Estimates for ideal, clean interfaces

Pt(100) deposited on rhombohedral MoS2(0001) by estimated r²SCAN+rVV10 (remark: this method failed a lab check: work of separation) => work of interfacial separation 1.72 J m⁻²
Ni2In3(10-10) deposited on MnPS3(001) by estimated r²SCAN+rVV10 (remark: this method failed a lab check: work of separation) => work of interfacial separation 0.65 J m⁻²
ScAuSn(110) deposited on Bi2In4S9(001) by estimated r²SCAN+rVV10 => work of interfacial separation 1.54 J m⁻²
YPt3(100) deposited on Ca4As2O(001) by estimated r²SCAN+rVV10 (remark: this method failed a lab check: work of separation) => work of interfacial separation 1.99 J m⁻²
Ag2O3(110) deposited on MgI2(0001) by estimated r²SCAN+rVV10 => work of interfacial separation 0.4 J m⁻²
Ag3Sn(001) deposited on RuAs2(101) by estimated r²SCAN+rVV10 (remark: this method failed a lab check: work of separation) => work of interfacial separation 1.78 J m⁻²
RhTe(10-10) deposited on RbCaF3(100) by estimated r²SCAN+rVV10 (remark: this method failed a lab check: work of separation) => work of interfacial separation 0.2 J m⁻²
Pm-3m MgAu(110) on P42/mnm MnF2(110) by estimated r²SCAN+rVV10 (remark: this method failed a lab check: work of separation) => work of interfacial separation 1.14 J m⁻²